{"compound": "Ho2HfSe5", "space_group": "#62", "method": "ML-DFT-r2SCAN", "remark": "without LO-TO splitting", "highest Γ-point phonon frequency [1/cm]": 227}
{"compound": "Sr2NdSbO6 (010)", "space_group": "#14", "system": "from the bulk band edges", "method": "ML-DFT-HSE06", "remark": "4f levels left out", "ionisation energy [eV]": 6.95}